These calculated values have been blurred a little, so none is exact

bixbyite In2O3 in Ia-3, nearest-neighbour pair of the Al_In substitutional defect and the C_O substitutional defect by approximate HSE06 → binding energy (attraction positive) for Al_In(0) + C_O(+2) → Al_In–C_O(+2) 1.16 eV
wurtzite GaN, complex of substitutional Zn on the Ga site and Si at a site normally held by Ga at nearest-neighbour separation by approximate HSE06 → binding energy, neutral complex from neutral partners 3.26 eV
ZB InP, Se on P's site next to Sn on In's site by approximate HSE06 → complex binding energy with E_F at the valence band's top -0.93 eV
HfO2 in Pca21, F on O's site next to Zr on Hf's site by approximate HSE06 (remark: some electrons of F_O–Zr_Hf(-3) may be the host's own) → complex binding energy, F_O(-1) + Zr_Hf(-1) + e⁻ → F_O–Zr_Hf(-3) 1.29 eV
diamond (C), one Al atom in place of a host C atom and one H atom in an interstitial position side by side by approximate HSE06 → Fermi-level-dependent binding energy at the valence band's top 1.53 eV
rock-salt MgO, B on the Mg sublattice next to a single Na atom replacing Mg by approximate HSE06 → binding energy when E_F lies at the valence band's top 1.05 eV
monoclinic ZrO2, extra, interstitial fluorine atom paired with a hydrogen interstitial by approximate HSE06 (remark: F_i–H_i can rearrange into a lower defect; the host may rearrange around F_i(0); F_i can rearrange into a lower defect) → neutral-state association energy 3.7 eV
orthorhombic Si2N2O, C on N's site next to a vacancy of N by approximate HSE06 (remark: C_N–v_N(0) can rearrange into a lower defect; C_N–v_N can rearrange into a lower defect; v_N can rearrange into a lower defect) → reaction energy gain for C_N(-1) + v_N(+1) → C_N–v_N(0) 1.5 eV
zinc-blende GaAs in F-43m, Te_As-V_Ga pair by approximate HSE06 (remark: v_Ga can rearrange into a lower defect) → binding energy associated with Te_As(+1) + v_Ga(-3) → Te_As–v_Ga(-2) 1.44 eV
alpha-quartz GeO2 in P3121, Si substituting for Ge next to Al occupying one Ge site by approximate HSE06 → binding energy (positive if they attract) (between neutral defects) -0.04 eV
alpha-Al2O3 in R-3c, nearest-neighbor pair of N replacing an O atom and a Ca atom occupying an Al site by approximate HSE06 (remark: the host may rearrange around Ca_Al–N_O(+2)) → binding energy (positive if they attract) (Ca_Al(0) + N_O(+2) → Ca_Al–N_O(+2)) 2.84 eV
w-AlN, Ga in place of one Al atom next to the Al vacancy by approximate HSE06 (remark: Ga_Al–v_Al can rearrange into a lower defect; v_Al can rearrange into a lower defect) → energy released by the reaction Ga_Al(0) + v_Al(-1) → Ga_Al–v_Al(-1) -0.18 eV
α-quartz SiO2, Al at a site normally held by Si as a nearest neighbour of F occupying one O site by approximate HSE06 → pair binding energy (Al_Si(0) + F_O(+1) → Al_Si–F_O(+1)) 0.96 eV
zinc-blende AlAs, C on the As sublattice immediately neighbouring a vacant As site by approximate HSE06 → energy gain upon C_As(-1) + v_As(+3) → C_As–v_As(+2) 1.39 eV
diamond cubic Si, nearest-neighbour configuration of N on the Si sublattice and Ge substituting for Si by approximate HSE06 → complex binding energy, Ge_Si(0) + N_Si(-1) → Ge_Si–N_Si(-1) 0.51 eV
rutile TiO2, Ga_Ti-Nb_Ti pair by approximate HSE06 (remark: sensitive to the host's soft mode) → binding energy at E_F = the host's own trapped hole's level -0.04 eV
zinc-blende SiGe in F-43m, nearest-neighbor pair of a H interstitial and a Ga atom occupying a Si site, an ordered alloy by approximate HSE06 → energy lowering upon pairing, Ga_Si(-1) + H_i(+1) → Ga_Si–H_i(0) 0.82 eV
tetragonal rutile SnO2, substitutional Sb on the Sn site in the first coordination shell of the Al-on-Sn substitution by approximate HSE06 → energy lowering upon pairing, Al_Sn(-1) + Sb_Sn(+1) → Al_Sn–Sb_Sn(0) 0.13 eV
rhombohedral LaAlO3, Hf at an Al site paired with a Si_Al substitution by approximate HSE06 → binding energy of the pair in charge state +2 -0.33 eV
zinc-blende ZnSe, vacant Zn site as a nearest neighbour of the Al_Zn substitutional defect by approximate HSE06 (remark: the host may rearrange around Al_Zn–v_Zn(+1)) → energy gain upon Al_Zn(+1) + v_Zn(0) → Al_Zn–v_Zn(+1) -0.03 eV
bulk 2H-WS2, chlorine replacing a sulfur atom next to niobium in place of one tungsten atom by approximate HSE06 → binding energy (Fermi level at the valence band's top) 0.8 eV
bulk 2H-MoS2, nearest-neighbor pair of a H_i interstitial and a Mo vacancy by approximate HSE06 → binding energy for v_Mo(-2) + H_i(0) → v_Mo–H_i(-2) 2.21 eV
cuprite Cu2O, Mg on the Cu site paired with an O vacancy by approximate HSE06 (remark: the host may rearrange around Mg_Cu(-1)) → binding energy (positive if they attract) (Mg_Cu(-1) + v_O(0) → Mg_Cu–v_O(-1)) 0.49 eV
4H-SiC, nearest-neighbour pair of the Ti_Si substitutional defect and the Si_C substitutional defect by approximate HSE06 → complex binding energy, Si_C(+1) + Ti_Si(0) + 2 h⁺ → Si_C–Ti_Si(+3) 1.65 eV